amorphous Hf-Ta-B-O (cation ratio Hf:Ta:B = 51:40:9) / ML-r2SCAN meta-GGA (remark: a learned potential made the glass) / static dielectric constant ε0: 17.2
amorphous Zn-Mg-Ga-In-O (cation ratio Zn:Mg:Ga:In = 57:16:15:12) / ML-r2SCAN meta-GGA (remark: a learned potential made the glass) / static dielectric constant ε0: 12.3
amorphous phosphorus-nitrogen-oxygen-hydrogen (6 at.% P, 5 at.% N, 67 at.% O and 22 at.% H, ρ = 2.918 g/cm³) / ML-r2SCAN meta-GGA (remark: a learned potential made the glass) / static dielectric constant ε0: 8.0
amorphous tin-germanium-silicon-sulfur (7 at.% Sn, 58 at.% Ge, 9 at.% Si and 26 at.% S) / ML-r2SCAN meta-GGA (remark: a learned potential made the glass) / static dielectric constant ε0: 21.9
amorphous Bi-doped Ta2O5 (13 cation % Bi) / ML-r2SCAN meta-GGA (remark: a learned potential made the glass) / static dielectric constant ε0: 20.7
amorphous Ba17.1Al16.6Si7.4Sr2.6O49.5N6.7 / ML-r2SCAN meta-GGA (remark: a learned potential made the glass) / static dielectric constant ε0: 11.8
amorphous aluminum-boron-nitrogen-hydrogen (6 at.% Al, 62 at.% B, 21 at.% N and 11 at.% H, ρ = 1.953 g/cm³) / ML-r2SCAN meta-GGA (remark: a learned potential made the glass) / static dielectric constant ε0: 8.7
amorphous bismuth-tellurium-selenium (25 at.% Bi, 37 at.% Te and 38 at.% Se) / ML-r2SCAN meta-GGA (remark: a learned potential made the glass) / static dielectric constant ε0: 32.4